Predictions of a model fitted to DFT for materials that may not exist (not first-principles results)

According to ML-r2SCAN, the cerium scandium nickel boride Ce8Sc4Ni9B3 (No. 6) has a shear modulus of 26.7 GPa. According to ML-r2SCAN, the titanium chromium arsenide TiCrAs (No. 189) has a shear modulus of 83 GPa.